Machine-learning estimates, not calculations

At the ML-estimated r2SCAN+rVV10 level, P63/mmc MoTe2(0001) on Pnnm OsP2(010) shows a work of separation (WoS) of 0.45 J/m².
At the ML-estimated r2SCAN+rVV10 level, hexagonal ruthenium(0001) covered by hexagonal scandium diboride (11-20) shows a work of separation (WoS) of 4.56 J/m².
At the ML-estimated r2SCAN+rVV10 level, Fm-3m NbC(100) on Fm-3m LaTe(100) shows a work of separation (WoS) of 1.4 J/m².
At the ML-estimated r2SCAN+rVV10 level, hexagonal titanium diboride (0001) covered by 413 MAX phase AlTi4N3(0001) shows a work of separation (WoS) of 8.31 J/m².
At the ML-estimated r2SCAN+rVV10 level, rhombohedral double perovskite Ba2BiSbO6(0001) covered by hexagonal titanium(0001) (remark: this method failed a lab check: work of separation) shows a work of separation (WoS) of 3.15 J/m².
According to ML-estimated r2SCAN+rVV10, trigonal V6C5(0001) covered by cubic Laves phase YRh2(111) has a work of separation (WoS) of 4.34 J/m².
According to ML-estimated r2SCAN+rVV10, cubic aluminum phosphide (111)A covered by tetragonal barium molybdate (001) has a work of separation (WoS) of 0.88 J/m².
At the ML-estimated r2SCAN+rVV10 level, trigonal silicon ditelluride (01-11) covered by tetragonal CoPt(001) shows a work of separation (WoS) of 3.41 J/m².